Estimated by a model fitted to DFT

crystal	theory	remark	result
Ibam Ti6Ge5(010) on P63/mmc Mg(0001)	estimated r2SCAN+rVV10	-	interface separation energy 1.74 J m⁻²
Zr₃Ge(100) covered by hexagonal YSi₂(101̄0)	estimated r2SCAN+rVV10	-	interface separation energy 3.49 J m⁻²
Li(110) coating on MgWO₄(1̄11)	estimated r2SCAN+rVV10	this method failed a lab check: a work of adhesion's change between two substrates	work of interfacial separation per unit area 1.68 J m⁻²
Mg(0001) coating on zinc blende-type BN(110)	estimated r2SCAN+rVV10	this method failed its lab check	work of interfacial separation per unit area 0.84 J m⁻²
t-ZrO₂(100) covered by ZrB₁₂(100)	estimated r2SCAN+rVV10	this method failed a lab check: work of separation	interface separation energy 1.87 J m⁻²
Zn₂SnO₄(001) [spinel (100)] covered by SrHBr(001)	estimated r2SCAN+rVV10	-	interface separation energy 0.42 J m⁻²
V₃B₄(110) covered by TbAs(100)	estimated r2SCAN+rVV10	-	interface separation energy 2.18 J m⁻²
Co₂Al₉(001) covered by NbO(100)	estimated r2SCAN+rVV10	-	interface separation energy 3.66 J m⁻²
Fm-3m LaSe(100) on P6/mmm NbAu2(10-11)	estimated r2SCAN+rVV10	-	interface separation energy 2 J m⁻²
TiAl(101) coating on rutile-type SiO₂(110)	estimated r2SCAN+rVV10	this method failed a lab check: a work of adhesion's change between two substrates	work of interfacial separation per unit area 1.39 J m⁻²
CuAu(101) coating on MgWO₄(1̄11)	estimated r2SCAN+rVV10	this method failed a lab check: a work of adhesion's change between two substrates	work of interfacial separation per unit area 0.6 J m⁻²
CaCN₂(011̄2) covered by TiIr₃(100)	estimated r2SCAN+rVV10	this method failed a lab check: work of separation	interface separation energy 1.37 J m⁻²
WS₂(0001) covered by Ti₃AlC(111)	estimated r2SCAN+rVV10	this method failed a lab check: work of separation	interface separation energy 1.37 J m⁻²
Fm-3m Ir(110) on P3121 Se(10-10)	estimated r2SCAN+rVV10	this method failed a lab check: work of separation	interface separation energy 2.86 J m⁻²
R-3 BiI3(01-12) on P-421m BaSe3(100)	estimated r2SCAN+rVV10	-	interface separation energy 0.51 J m⁻²
Zr₂InN(0001) covered by ScPt₃(111)	estimated r2SCAN+rVV10	-	interface separation energy 4.66 J m⁻²
Ba₃P₄(110) covered by RuAl(100)	estimated r2SCAN+rVV10	this method failed a lab check: work of separation	interface separation energy 3.56 J m⁻²
Pt(001) on HfSi(210) (FeB structure)	estimated r2SCAN+rVV10	this method has passed no lab check, and failed one on pairs that react	work of interfacial separation per unit area 4.86 J m⁻²
Ba(110) coating on Mo-terminated SrMoO₃(001)	estimated r2SCAN+rVV10	this method has passed no lab check, and failed one on pairs that react	work of interfacial separation per unit area 1.9 J m⁻²
TaSi₂(101̄0) covered by Ir(110)	estimated r2SCAN+rVV10	-	interface separation energy 6.09 J m⁻²
Na₂Te(111) covered by cubic La(100)	estimated r2SCAN+rVV10	this method failed a lab check: work of separation	interface separation energy 0.51 J m⁻²
RuAl₂(111) covered by Al(111)	estimated r2SCAN+rVV10	this method failed a lab check: work of separation	interface separation energy 2.19 J m⁻²
ZrNi₃(101̄0) covered by Na(100)	estimated r2SCAN+rVV10	-	interface separation energy 1.43 J m⁻²
Ba(110) coating on diamond-type C(001)	estimated r2SCAN+rVV10	this method failed its lab check	work of interfacial separation per unit area 2.09 J m⁻²
ScSb(100) covered by RhSi(100)	estimated r2SCAN+rVV10	-	interface separation energy 1.62 J m⁻²
Co₂AlSi₂(0001) covered by YbIn(110)	estimated r2SCAN+rVV10	-	interface separation energy 2.39 J m⁻²
CuScS₂(112̄0) covered by Ni₂Si(100)	estimated r2SCAN+rVV10	this method failed a lab check: work of separation	interface separation energy 1.67 J m⁻²
Rb₂Te(111) covered by Pd₇Se₄(110)	estimated r2SCAN+rVV10	this method failed a lab check: work of separation	interface separation energy 0.73 J m⁻²
PdSb₂(100) covered by IrO₂(110)	estimated r2SCAN+rVV10	-	interface separation energy 2.07 J m⁻²
Pa(101) covered by Cu₆Sn₅(110)	estimated r2SCAN+rVV10	-	interface separation energy 3.11 J m⁻²
Fm-3m NaI(100) on Fm-3m CeO2(111)	estimated r2SCAN+rVV10	-	interface separation energy 0.31 J m⁻²
P-6m2 TaN(10-10) on Pm-3m YAg(110)	estimated r2SCAN+rVV10	-	interface separation energy 2.44 J m⁻²